# A fitted model's guesses for known or invented materials (not first-principles results)

Within an ML model of a dielectric-dependent hybrid with spin–orbit coupling, Ba0.5Sr0.5Zr0.25Sn0.75O3/CaHf0.25Sn0.75O3 on KTaO3(001) (remark: this method failed a lab check) is found to have an Ec(second layer) - Ec(first layer) of 0.20 eV. Within ML-hybrid DFT (HSE06), As₈Te₉ [R-3m, No. 166] is found to have a predicted bandgap energy of 0.00 eV.